Surrogate-model predictions

{"compound": "tetragonal Ir3Si(110) on cubic ZnS(110)", "method": "ML-predicted r2SCAN+rVV10", "remark": "this method failed a lab check: work of separation", "W_sep [J m⁻²]": 1.95}
{"compound": "AgMg(110)/zabuyelite-type Li2CO3(001)", "method": "ML-predicted r2SCAN+rVV10", "remark": "this method failed a lab check: a work of adhesion's change between two substrates", "W_sep [J m⁻²]": 0.43}
{"compound": "cubic Ca(111) on cubic Na(110)", "method": "ML-predicted r2SCAN+rVV10", "W_sep [J m⁻²]": 0.69}
{"compound": "tetragonal BiOF(001) on tetragonal Ba2PbO4(001)", "method": "ML-predicted r2SCAN+rVV10", "W_sep [J m⁻²]": 0.67}